Surrogate-model predictions:

At the ML-DFT-r2SCAN level, Sr$_{3}$W$_{2}$N$_{6}$ (space group Imm2) shows an optical permittivity ε$_{opt}$ of 6.32. At the ML-DFT-r2SCAN level, Ca4Bi2O9 (space group P21/c) shows an electronic contribution to the dielectric constant from r2SCAN of 4.46. At the ML-DFT-HSE06 level, Rb$_{6}$MgCd$_{4}$P$_{6}$S$_{20}$ (space group P$\bar{1}$) shows an optical permittivity ε$_{opt}$ of 4.10. At the ML-r²SCAN and HSE06 level, Cu$_{4}$OF$_{6}$ (space group P4$_{2}$/nmc) shows an optical permittivity ε$_{opt}$ of 2.78. At the ML-DFT-r2SCAN level, Rb$_{2}$MnSe$_{2}$ (space group Cmc2$_{1}$) shows an electronic contribution to the dielectric constant from r2SCAN of 4.03. At the ML-DFT-r2SCAN level, LaSnF7 (space group P21) shows an electronic contribution to the dielectric constant from r2SCAN of 2.14. According to ML-DFT-HSE06, YAlSiO$_{5}$ (space group Pbam) has an optical permittivity ε$_{opt}$ of 3.28. At the ML-DFT-HSE06 level, Sr$_{7}$Mn(AlO$_{3}$)$_{6}$ (space group R$\bar{3}$) shows an optical permittivity ε$_{opt}$ of 3.19. At the ML-r²SCAN and r²SCAN+rVV10 level, ZnCd3S4 (space group P43212) shows an optical permittivity ε$_{opt}$ of 5.49. According to ML-DFT-HSE06, CsRbHgSe$_{2}$O$_{6}$ (space group R$\bar{3}$m) has an optical permittivity ε$_{opt}$ of 3.05. At the ML-DFT-r2SCAN level, ordered Mg$_{0.75}$Cd$_{0.125}$Zn$_{0.125}$O (space group P4/mmm) shows an optical permittivity ε$_{opt}$ of 3.54. According to ML-DFT-r2SCAN, GaNO$_{4}$ (space group P3$_{1}$21) has an optical permittivity ε$_{opt}$ of 2.59. At the ML-DFT-r2SCAN level, RbKCeCl$_{6}$ (space group P$\bar{1}$) shows an electronic contribution to the dielectric constant from r2SCAN of 2.75. According to ML-DFT-HSE06, GaZrF$_{6}$ (space group P$\bar{1}$) has an optical permittivity ε$_{opt}$ of 2.18. According to ML-DFT-r2SCAN, LiBiS2 (space group R-3m) has an electronic contribution to the dielectric constant from r2SCAN of 9.0. At the ML-DFT-r2SCAN level, GdHf7HO15 (space group P1) shows an electronic contribution to the dielectric constant from r2SCAN of 4.55. According to ML-DFT-r2SCAN, In3SbSe3 (space group Cm) has an electronic contribution to the dielectric constant from r2SCAN of 8.7. According to ML-r²SCAN and HSE06, K$_{2}$Ce(NO$_{3}$)$_{6}$ (space group P2$_{1}$/c) has an optical permittivity ε$_{opt}$ of 2.51. At the ML-DFT-r2SCAN level, Ga$_{12}$SbAs$_{2}$P$_{9}$ (space group P2) shows an electronic contribution to the dielectric constant from r2SCAN of 10.5. According to ML-DFT-HSE06, NaGaH$_{3}$BP$_{2}$O$_{10}$ (space group C2/c) has an optical permittivity ε$_{opt}$ of 2.50. According to ML-DFT-HSE06, BaYAlS$_{4}$ (space group P2$_{1}$2$_{1}$2$_{1}$) has an optical permittivity ε$_{opt}$ of 4.86. At the ML-DFT-r2SCAN level, Na$_{2}$ZnGeTe$_{4}$ (space group I$\bar{4}$2m) shows an electronic contribution to the dielectric constant from r2SCAN of 8.5. At the ML-DFT-r2SCAN level, Na$_{2}$TiTe$_{3}$O$_{12}$ (space group C2/m) shows an optical permittivity ε$_{opt}$ of 3.86. At the ML-DFT-r2SCAN level, Li$_{4}$Gd$_{3}$Al$_{5}$FeO$_{15}$ (space group P312) shows an electronic contribution to the dielectric constant from r2SCAN of 3.63. At the ML-DFT-HSE06 level, Cs$_{13}$Fe$_{17}$O$_{32}$ (space group I$\bar{4}$) shows an optical permittivity ε$_{opt}$ of 3.63. At the ML-DFT-r2SCAN level, PCdS2Br (space group C2/m, No. 12) shows an optical permittivity ε$_{opt}$ of 5.42. According to ML-DFT-HSE06, TbY$_{3}$S$_{6}$ (space group P2$_{1}$/m) has an optical permittivity ε$_{opt}$ of 6.01. According to ML-r²SCAN and HSE06, CsCuF$_{3}$ (space group P$\bar{1}$) has an optical permittivity ε$_{opt}$ of 2.34. At the ML-DFT-r2SCAN level, Li$_{2}$TiGeO$_{5}$ (space group P4/nmm) shows an optical permittivity ε$_{opt}$ of 3.52. At the ML-r²SCANh level, RbSrTe$_{2}$P$_{3}$PdO$_{15}$ (space group Pbcm) shows an optical permittivity ε$_{opt}$ of 3.04. According to ML-DFT-HSE06, BaCa$_{3}$Be$_{15}$Te$_{16}$Se$_{3}$ (space group P$\bar{1}$) has an optical permittivity ε$_{opt}$ of 6.39. According to ML-DFT-r2SCAN, Mg$_{7}$GeSe$_{2}$S$_{6}$ (space group Fm$\bar{3}$m) has an optical permittivity ε$_{opt}$ of 6.20.